1. HfZrO4(110) (P-1) [baddeleyite (110)] with a SnTe(110) (Fm-3m) overlayer: ML-r2SCAN+rVV10 with HSE06 band edges valence-band edge of SnTe above that of HfZrO4 3.8 eV
2. CuGaS2(110) (I-42d) with a CdS(0001)A (P6_3mc) overlayer: ML-r2SCAN+rVV10 with HSE06 band edges valence-band edge of CdS above that of CuGaS2 -0.7 eV
3. Pm-3m Na3OCl(110) on R-3m Bi2GeTe4(0001): ML-r2SCAN+rVV10 with HSE06 band edges valence-band edge of Na3OCl above that of Bi2GeTe4 -0.1 eV
4. Immm Li2PdO2(001) on P63mc AlN(10-10): ML-r2SCAN+rVV10 with HSE06 band edges valence-band edge of Li2PdO2 above that of AlN -0.7 eV
5. YSF(0001) (P6_3/mmc) with a Ca2Al2O5(010) (Ima2) overlayer: ML-r2SCAN+rVV10 with HSE06 band edges valence-band edge of Ca2Al2O5 above that of YSF -0.5 eV
6. InGaSb2(100) (P-4m2) [zincblende (110)] with a ZrCoBi(110) (F-43m) overlayer: ML-r2SCAN+rVV10 with HSE06 band edges valence-band edge of ZrCoBi above that of InGaSb2 -0.2 eV
7. Ba2ZrO4(001) (I4/mmm) with a CoCr2O4(100) (Fd-3m) overlayer: ML-r2SCAN+rVV10 with HSE06 band edges valence-band edge of CoCr2O4 above that of Ba2ZrO4 -0.1 eV
8. GaN(0001)B (P6_3mc) with a Na2O(111) (Fm-3m) overlayer, fit 3: ML-r2SCAN+rVV10 with HSE06 band edges valence-band edge of Na2O above that of GaN -1.1 eV
9. R-3m Sb2Te3(0001) on P21/c LaTaO4(100): ML-r2SCAN+rVV10 with HSE06 band edges valence-band edge of Sb2Te3 above that of LaTaO4 2.2 eV
10. C2/c LiTa3O8(110) on P2/c InNbO4(110), fit 2: ML-r2SCAN+rVV10 with HSE06 band edges valence-band edge of LiTa3O8 above that of InNbO4 -0.2 eV
11. SnO2(100) (P4_2/mnm) with a PbTiO3(100) (P4mm) overlayer: ML-r2SCAN+rVV10 with HSE06 band edges valence-band edge of PbTiO3 above that of SnO2 1.5 eV
12. Cmme Pb2OClF(001) on F-43m ZnS(100): ML-r2SCAN+rVV10 with HSE06 band edges valence-band edge of Pb2OClF above that of ZnS -1.0 eV
13. P2/c ScNbO4(010) on P63/mmc MoS2(0001): ML-r2SCAN+rVV10 with HSE06 band edges valence-band edge of ScNbO4 above that of MoS2 -2.3 eV
14. TiO2(100) (P4_2/mnm) with a GeTe(11-20) (R3m) overlayer: ML-r2SCAN+rVV10 with HSE06 band edges valence-band edge of GeTe above that of TiO2 3.1 eV
15. AlAs(110) (F-43m) with a C(111) (Fd-3m) overlayer: ML-r2SCAN+rVV10 with HSE06 band edges valence-band edge of C above that of AlAs 0.2 eV
16. Ag3PSe4(010) (Pmn2_1) with a NdAlO3(01-12) (R-3c) overlayer: ML-r2SCAN+rVV10 with HSE06 band edges (remark: 4f levels left out) valence-band edge of NdAlO3 above that of Ag3PSe4 -1.5 eV
17. P-3m1 MgCl2(0001) on Fm-3m HfO2(110): ML-r2SCAN+rVV10 with HSE06 band edges valence-band edge of MgCl2 above that of HfO2 -2.9 eV
18. Si2N2O(100) (Cmc2_1) with an IrF3(01-12) (R-3c) overlayer: ML-r2SCAN+rVV10 with HSE06 band edges valence-band edge of IrF3 above that of Si2N2O 1.4 eV
19. Cu3NbS4(110) (P-43m) with a RaF2(110) (Fm-3m) overlayer: ML-r2SCAN+rVV10 with HSE06 band edges valence-band edge of RaF2 above that of Cu3NbS4 -3.6 eV
20. CuGaSe2(110) (I-42d) with a HgI2(001) (P4_2/nmc) overlayer: ML-r2SCAN+rVV10 with HSE06 band edges valence-band edge of HgI2 above that of CuGaSe2 -0.8 eV
21. GaF3(0001) (R-3c) with a ScAl3N4(010) (Cm) [wurtzite (11-20)] overlayer: ML-r2SCAN+rVV10 with HSE06 band edges valence-band edge of ScAl3N4 above that of GaF3 4.2 eV
22. HgCdTe2(100) (P-4m2) [zincblende (110)] with an AgTaF6(110) (P4_2/mcm) overlayer, fit 4: ML-r2SCAN+rVV10 with HSE06 band edges valence-band edge of AgTaF6 above that of HgCdTe2 -2.4 eV
23. Y3TaO7(110) (C222_1) with a CdTe(110) (F-43m) overlayer: ML-r2SCAN+rVV10 with HSE06 band edges valence-band edge of CdTe above that of Y3TaO7 2.3 eV
24. SiS2(110) (Ibam) with a CaF2(111) (Fm-3m) overlayer: ML-r2SCAN+rVV10 with HSE06 band edges valence-band edge of CaF2 above that of SiS2 -2.7 eV